Estimates, from a fitted model

# ML-estimated θ_D [K]
cubic NbPd0.0187Ni0.9163 (Fm-3m) = 333
DyGd = 174
La3Fe4Si4 = 349
Fe3AlS2 = 398
Tb4CoCd = 196
AsAu2 = 166
KYSc3TeS3 = 333
B2IrF2 = 245
SbCePt = 225
CeYb2Ge2 = 210
Ce3Ag4Sb4 = 200
TaNb2 = 259
ScAsRh = 294
cubic ZrGeRh (F-43m) = 355
ZrAlPt = 290
La5AgSn3 = 180
SrCu2SnSe4 (Ama2) = 217
YSi3 = 468
Ca2Bi3As2O2 = 174
tetragonal LaAg0.23Sb2Au0.77 (P4/nmm) = 226
SiMg = 515
Fe2GeS4 = 335
BaInCuTe3 = 170
Cs0.95K0.05O1.87 = 139